Properties predicted by machine learning for materials that may not exist.

Compound  Space group  Case  Method  Result
hexagonal Ca4Sc3Zn8In2Ge3(10-11) slab  P-6m2  -  an ML model of the study of adsorption in HSE06 (starting from r2SCAN's structures)  energy of hydrogen adsorption with the Heyd–Scuseria–Ernzerhof (HSE06) functional -0.66 eV
SrPd2In  Pmmn  (130) surface  ML-r2SCAN meta-GGA  r2SCAN-calculated adsorption energy E_ads for CO -1.41 eV
rhombohedral neodymium orthoferrite (NdFeO3)  R-3c  (10-14) facet  ML-r2SCAN meta-GGA  r2SCAN-calculated adsorption energy E_ads for OH 0.50 eV
RbAgAs2Pd4Se8  P3m1  (11-20) surface  ML-RPBE  energy of adsorption of CO (GGA-RPBE) -0.63 eV
Ba2YCu  P63/mmc  (0001) surface  ML-RPBE  Ead of N using RPBE -1.26 eV
triclinic La4LuP2Se4(201) slab  P-1  -  an ML model of the study of adsorption in HSE06+D4 (starting from r2SCAN's structures)  OH adsorption energy (HSE06+D4) -1.27 eV
LiInAlGeSb  R3m  (0001) surface  an ML model of the study of adsorption in HSE06+D4 (starting from r2SCAN's structures)  CO adsorption energy (HSE06+D4) -0.43 eV
monoclinic Ni3GeSe2S2(201) slab  C2  -  an ML model of the study of adsorption in HSE06+D4 (starting from r2SCAN+rVV10's structures)  O adsorption energy (HSE06+D4) 1.75 eV
hexagonal V4AgGaC2(10-10) slab  P-6m2  -  ML-RPBE  Ead of H using RPBE -0.37 eV
monoclinic Sc4Ga2S(131) slab  C2/m  -  an ML model of the study of adsorption in HSE06+D4 (starting from r2SCAN's structures)  O adsorption energy (HSE06+D4) -3.08 eV
Y2Ir9Ni6  P6/mmm  (10-10) surface  an ML model of the study of adsorption in HSE06 (starting from r2SCAN's structures)  energy of sulfur adsorption with the Heyd–Scuseria–Ernzerhof (HSE06) functional -2.89 eV
hexagonal Zr5Sn3P(11-22) slab  P63/mcm  -  ML-RPBE  Ead of H using RPBE -0.95 eV
orthorhombic HfCoB3(041) slab  Cmcm  -  ML-BEEF-vdW, on RPBE's structures  E_ads(H) from BEEF-vdW -0.64 eV
Bi3Se2S2  C2/m  (010) surface  an ML model of the study of adsorption in HSE06 (starting from r2SCAN's structures)  energy of chlorine adsorption with the Heyd–Scuseria–Ernzerhof (HSE06) functional -0.77 eV
ScCoPt6  P4/mmm  (112) surface  ML-RPBE  Ead of O using RPBE 0.37 eV
orthorhombic Ni4V3WSi16(011) slab  P222  -  ML-RPBE  Ead of H using RPBE -0.30 eV
cubic LaGa2Si6As3W6(110) slab  F-43m  -  ML-r2SCAN meta-GGA  r2SCAN-calculated hydrogen adsorption energy ΔE_H -0.77 eV
Si4Ga3Ge  Pmm2  (010) surface  ML-RPBE  Ead of S using RPBE -0.73 eV
hexagonal Zr2RuAl3(0001) slab  P63/mmc  -  ML-RPBE  energy of adsorption of OH (GGA-RPBE) -1.57 eV
tetragonal AuZn(101) slab  P4/mmm  -  ML-RPBE  Ead of O using RPBE 1.11 eV
CeHfZr8Al2  I41/amd  (103) surface  an ML model of the study of adsorption in HSE06 (starting from r2SCAN's structures)  energy of hydrogen adsorption with the Heyd–Scuseria–Ernzerhof (HSE06) functional -1.22 eV
cubic Li2MgPb(100) slab  Fm-3m  -  ML-RPBE  Ead of H using RPBE -0.01 eV
orthorhombic Ce4P3N(001) slab  Pmma  -  ML-RPBE  Ead of O using RPBE -1.13 eV
hexagonal HfAs(10-10) slab  P63/mmc  -  ML-RPBE  Ead of O using RPBE -2.23 eV
Ni5PdAl6  Cmmm  (041) surface  an ML model of the study of adsorption in HSE06 (starting from r2SCAN+rVV10's structures)  energy of hydrogen adsorption with the Heyd–Scuseria–Ernzerhof (HSE06) functional -0.50 eV
cubic bismuth mononitride (BiN)  F-43m  (110) facet  an ML model of the study of adsorption in HSE06+D4 (starting from r2SCAN's structures)  H adsorption energy (HSE06+D4) -0.62 eV
trigonal ordered In0.75Al0.25N(11-20) slab  P3m1  -  an ML model of the study of adsorption in HSE06+D4 (starting from r2SCAN+rVV10's structures)  S adsorption energy (HSE06+D4) -0.83 eV
hexagonal SmNb4In4(0001) slab  P63/mmc  -  ML-RPBE  energy of adsorption of CH3 (GGA-RPBE) 0.12 eV
orthorhombic In2AlP3(010) slab  Pmn21  -  ML-r2SCAN meta-GGA  r2SCAN-calculated sulfur adsorption energy ΔE_S -0.17 eV
orthorhombic Na4Ra3Sb4(010) slab  Immm  -  ML-RPBE  Ead of S using RPBE -1.23 eV
ZrGeO4  P2/c  (11-1) surface  ML-BEEF-vdW, on RPBE's structures  E_ads(H) from BEEF-vdW 0.34 eV
orthorhombic LaFe2In3O9(100) slab  Pnma  -  ML-RPBE  Ead of H using RPBE -0.74 eV